A fitted model's guesses for known or invented materials (not first-principles results).

When cubic HfAs (No. 221) is calculated with ML-r²SCAN, the plasma frequency ω$_p$ is 5.82 eV.